compound & symmetry & functional & cohesive energy per atom [eV atom⁻¹] \\
\hline
MgInAlHfN4 & Pc & ML-r2SCAN meta-GGA & 5.32 \\
ScPdP & P$\bar{6}$2m, no. 189 & ML-r2SCAN meta-GGA & 5.12 \\